ML-r2SCAN gives the tetragonal Na$_{2}$Ti$_{9}$V$_{6}$Si$_{8}$Pd$_{8}$Ru$_{9}$(103) surface (No. 123) a surface energy of 1.9 J/m².
ML-r2SCAN+rVV10 and HSE06 gives monoclinic KCeSiS$_{4}$ (No. 4) a static dielectric constant of 10.